# Output of a DFT surrogate for materials that may not exist

NbCo7 in Fm-3m; ML-PBEsol; Young's modulus: 259 GPa
Hf5Zr4O in C2/m; ML-r2SCAN; least unscreened plasma energy over polarisations: 2.33 eV
TaMn6ZnN5 in R3; ML-r2SCAN; cohesive energy: 4.61 eV/atom
Zn3In2O6 in P1; ML-r2SCAN shifted to the HSE06 gap; predicted onset above band gap: 0.064 eV
antifluorite K2Te(110) with a NaCl-type LiI(110) overlayer, lattice match 3; ML-r2SCAN+rVV10 with HSE06 band edges; conduction offset (film less substrate): 1.10 eV
Ge13H10BaClO2PdS in P-1; ML-r2SCAN+rVV10; density: 3.97 g/cm³
ordered Hf0.5Ti0.5Li2Al in P-6m2; ML-r2SCAN; elastic constant (C12): 29 GPa
3C-Ag(111) on monoclinic Ir4Si5(001); ML-r2SCAN+rVV10; contact potential: 0.02 eV